Learned estimates of DFT results for materials that may not exist:

At the ML model of the study of adsorption in HSE06+D4 (starting from r2SCAN's structures) level, the (001) surface of Y4Sc7AgGe14Ir31 (space group Pmm2) shows a Cl adsorption energy (HSE06+D4) of -1.78 eV.